Provenance: each value below was estimated by a machine-learned model emulating the named method, and none was calculated or measured. Some random noise has been added.

The segregation energy (minimum dopant energy over interface sites minus its energy within the semiconductor) obtained with ML-predicted r2SCAN for P on the Ge sublattice at the Ge(110) face beneath a layer of TaSi2 (remark: an idealized interface) is about -2.1 eV.
Q: What is the ML-predicted r2SCAN interface segregation energy for a substitutional Ge atom at the buried interface of amorphous Ga0.7La0.3O1.5-covered Si(001) (remark: an idealized interface; a learned potential made the glass)? A: 0.19 eV.
Going by ML-predicted r2SCAN, the segregation energy (dopant energy at the best interface site minus that inside the semiconductor) for an interstitial Pt atom in the interfacial region of Os/Si(001) (remark: an idealized interface) should be -2.26 eV.
For the segregation energy (negative when the best interface site is more stable than a site inside the semiconductor) for C occupying one Si site sitting between the Ni3Sn4 (relaxed from COD 2106093) film and the Si(001) surface (remark: an idealized interface), the ML-predicted r2SCAN value is -0.9 eV.
Note on interstitial C located at the Si3Ge(001)/amorphous Sc2O3 boundary (remark: an idealized interface; a learned potential made the glass): energy of segregation (dopant at the optimal interface site minus dopant in the semiconductor) with ML-predicted r2SCAN is -2.1 eV.
The ML-predicted r2SCAN prediction for the best-site segregation energy of one Cr atom in an interstitial position located at the Si(111)/Ti2Ga3 boundary (remark: an idealized interface) is -2.5 eV.
We consider substitutional Zn at the interface of Cu3Se2 on Si(110) (remark: an idealized interface), for which the ML-predicted r2SCAN interface segregation energy (lowest-energy interface site minus semiconductor bulk site) is -1.45 eV.
The entry for an extra vanadium atom between lattice sites at the boundary between Si(110) and a film of HfN (rock salt) (remark: an idealized interface) records the ML-predicted r2SCAN dopant segregation energy (positive if the dopant prefers the semiconductor interior to every interface site) as -2.23 eV.
Evaluating the segregation energy (dopant energy at the best interface site minus that inside the semiconductor) for a single F interstitial located at the Si(111)/Li boundary (remark: an idealized interface) with ML-predicted r2SCAN gives -4.47 eV.
The short answer is that the ML-predicted r2SCAN segregation energy (best interface site versus semiconductor bulk, negative values favour pile-up) for one Zn atom in place of a host Si atom where ZrIr2 meets Si(001) (remark: an idealized interface) is about -1.9 eV.
Next is one N atom in an interstitial position at the Sr5Ge3/Si(110) interface (remark: an idealized interface), where ML-predicted r2SCAN puts the segregation energy (dopant energy at the best interface site minus that inside the semiconductor) at -2.21 eV.
ML-predicted r2SCAN puts the dopant segregation energy (best interface site relative to the semiconductor interior, negative if the interface is preferred) for Sn at a site normally held by Si where Eu meets Si(001) (remark: an idealized interface) at -2.13 eV.
Modelling interstitial Li at the plane of contact between HfC and SiGe(001) (remark: an idealized interface) with ML-predicted r2SCAN, one finds that the segregation energy is -1.0 eV.
ML-predicted r2SCAN puts the segregation energy (negative when the best interface site is more stable than a site inside the semiconductor) for an interstitial N atom at the IrO2/Si(110) interface (remark: an idealized interface) at -2.1 eV.
The ML-predicted r2SCAN data give the best-site segregation energy (interface minus semiconductor interior) for one Nb atom in an interstitial position at the AuCu3 (relaxed from COD 9013496)/SiGe(001) interface (remark: an idealized interface) as -1.54 eV.
Note on Sb substituting for Ge placed at the amorphous SiO2-on-Ge(001) interface (remark: an idealized interface; a learned potential made the glass): interface segregation energy (referenced to the dopant inside the semiconductor, negative if the best interface site attracts it) with ML-predicted r2SCAN is -0.5 eV.
Evaluating the segregation energy (dopant energy at the best interface site minus that inside the semiconductor) for the Zn-on-Ge substitution at the Ta/Ge(111) interface (remark: an idealized interface) with ML-predicted r2SCAN gives -0.46 eV.
Question: For NiGe on Ge(111) with a single W interstitial at the interface (remark: an idealized interface), what is the dopant segregation energy in ML-predicted r2SCAN? Answer: about -2.1 eV.
